Estimated by a model fitted to DFT

At the ML-r²SCAN+rVV10 level, KBiS$_{2}$(10$\bar{1}$4) [R$\bar{3}$m] covered by Hf$_{5}$Al$_{3}$N(10$\bar{1}$1) [P6$_{3}$/mcm] (remark: this method failed a lab check: work of separation) shows a work of separation of 2.3 J/m².

At the ML-r²SCAN+rVV10 level, Ibam SiS2(110) on Pa-3 RuS2(100) shows a work of separation of 0.6 J/m².